Neural-network predictions for known or invented materials (not calculations):

1. indium tantalate (InTaO4) (space group C2/c): ML-r2SCAN mean linear CTE at 300 K 7 10⁻⁶/K
2. Ti2ZrN2 (space group P1): ML-r2SCAN mean linear CTE at 300 K 6 10⁻⁶/K
3. C13H15NO6 (space group P-1): ML-r2SCAN mean linear CTE at 300 K 21 10⁻⁶/K
4. Li4IrGa2 (space group R-3m): ML-r2SCAN, quasi-harmonic to first order direction-averaged linear expansion coefficient α_L(300 K) computed with the r2SCAN functional 26 10⁻⁶/K
5. YNiIn (space group P-62m): ML-r2SCAN, quasi-harmonic to first order direction-averaged linear expansion coefficient α_L(300 K) computed with the r2SCAN functional 13 10⁻⁶/K
6. BaScSnWO5N (space group Cm): ML-r2SCAN mean linear CTE at 300 K 8 10⁻⁶/K
7. SrTe2O6 (space group Cmcm): ML-r2SCAN mean linear CTE at 300 K 13 10⁻⁶/K
8. GaCrSiO5 (space group Pnnm): ML-r2SCAN mean linear CTE at 300 K 4 10⁻⁶/K